Machine-learning estimates, not calculations

Crystal  Functional  Work of separation [J/m²]
Fd-3m HfMo2(111) on R-3m PtTe(0001)  ML-predicted r2SCAN+rVV10  2.57